Crystal, Functional, Remark, Ideal work of separation [J/m^2]
R32 Ni3S2(10-11) on P6222 CrSi2(10-10), ML-r2SCAN+rVV10, this method failed a lab check, 2.57
R3m InGaZnO4(11-20) on R-3m KNdS2(0001), ML-r2SCAN+rVV10, this method failed a lab check, 0.48
"tetragonal ThOSe (001) covered by face-centered cubic Al (111), coincidence cell 2", ML-r2SCAN+rVV10, this method failed a lab check, 0.55
orthorhombic Ti3B4 (001) covered by tetragonal AlGaAs2 (100) [zincblende (110)], ML-r2SCAN+rVV10, this method failed a lab check, 2.33
P3121 BeF2(10-10) on Fm-3m Mg2Ge(111), ML-r2SCAN+rVV10, this method failed a lab check, 0.99
P42/mnm CoGa3(001) on F-43m ZnS(110), ML-r2SCAN+rVV10, this method failed a lab check, 1.09
rhombohedral Al4C3 (0001) covered by face-centered cubic Al (110), ML-r2SCAN+rVV10, this method failed a lab check, 0.93
"face-centered cubic Pd (111) covered by L12 NbRh3 (110), coincidence cell 4", ML-r2SCAN+rVV10, this method failed a lab check, 4.58
Fm-3m Ir(111) on R-3m B6P(01-12), ML-r2SCAN+rVV10, this method failed a lab check, 4.14
Fm-3m PbSe(100) on Ia-3 Y2O3(110), ML-r2SCAN+rVV10, this method failed a lab check, 0.74
cubic Si (100) covered by olivine-type BeAl2O4 (100), ML-r2SCAN+rVV10, this method failed a lab check, 1.77
orthorhombic SrGd2O4 (001) covered by monoclinic CuAl (11-2), ML-r2SCAN+rVV10, this method failed a lab check, 1.45
body-centered cubic Mo (111) covered by body-centered cubic Nb (110), ML-r2SCAN+rVV10, this method failed a lab check, 4.58
hexagonal BeO (10-10) covered by trigonal Ag2BaS2 (0001), ML-r2SCAN+rVV10, this method failed a lab check, 0.55
trigonal CaMg2As2 (0001) covered by orthorhombic Cu3Sn (100), ML-r2SCAN+rVV10, this method failed a lab check, 0.99
P-6m2 MoP(10-10) on Fm-3m ScN(100), ML-r2SCAN+rVV10, this method failed a lab check, 1.18
hexagonal LaSeF (0001) covered by rutile-type IrO2 (101), ML-r2SCAN+rVV10, this method failed a lab check, 1.33
cubic KHgF3 (100) covered by cubic ZrN (100), ML-r2SCAN+rVV10, this method failed a lab check, 3.82
Pm-3m Sc3InN(110) on C2/c SnNb2O6(001), ML-r2SCAN+rVV10, this method failed a lab check, 2.61
cubic Ar (111) covered by orthorhombic PtSi (011), ML-r2SCAN+rVV10, this method failed a lab check, 0.12
"cubic Li2Te (111) covered by rutile-type IrO2 (100), coincidence cell 3", ML-r2SCAN+rVV10, this method failed a lab check, 1.44
cubic ScAl3 (100) covered by hexagonal TlInS2 (0001), ML-r2SCAN+rVV10, this method failed a lab check, 0.60
P63/mmc V2AlC(0001) on R3m BaTiO3(11-20), ML-r2SCAN+rVV10, this method failed a lab check, 2.40
ζ-Fe2N-type W2C (010) covered by monoclinic Ta2Se3 (10-1), ML-r2SCAN+rVV10, this method failed a lab check, 1.71
Im-3m Li(110) on C2/c SrGa4O7(100), ML-r2SCAN+rVV10, this method failed a lab check, 2.77
orthorhombic In4Se3 (100) covered by rock-salt NbN (100), ML-r2SCAN+rVV10, this method failed a lab check, 0.92
wolframite-type ZnWO4 (010) covered by B32 LiGa (111), ML-r2SCAN+rVV10, this method failed a lab check, 0.86
cubic SrTl (110) covered by face-centered cubic Al (111), ML-r2SCAN+rVV10, this method failed a lab check, 1.35
"Fm-3m NaF(100) on Fm-3m Ag(100), fit 2", ML-r2SCAN+rVV10, this method failed a lab check, 0.44
stannite-type Ag2ZnSnS4 (110) covered by tetragonal Hf2Si (001), ML-r2SCAN+rVV10, this method failed a lab check, 3.34
cubic SiGe (110) covered by cubic ErNiSb (110), ML-r2SCAN+rVV10, this method failed a lab check, 2.10
cubic TaN (100) covered by monoclinic SrGeO3 (11-1), ML-r2SCAN+rVV10, this method failed a lab check, 1.25